Estimates, from a fitted model

For each compound: ML-estimated fundamental gap [eV]; ML-estimated mean atomic volume [Å³]; ML-estimated bulk modulus [GPa]; ML-estimated Young's modulus E [GPa]; ML-estimated heat of formation [eV/atom]
SnTe0.9Ge0.1: 0.32 31.2 34.7 47.3 -0.27
TlHg2I5: 2.39 39.7 13.3 16.6 -0.43
Cs3Li6Y2Te3Br27: 2.53 31.9 13.8 17.4 -1.37
CsAuCl4: 2.43 31.0 12.1 13.0 -1.09
La3ZrCuS7: 2.04 22.5 65 86 -2.07
Cu2PAgSe4: 1.44 21.6 65 57 -0.20
Sr1.6La0.4FeSbO6: 2.15 12.91 157 185 -2.53
TiPb2S4: 1.11 24.1 33.8 44.5 -0.88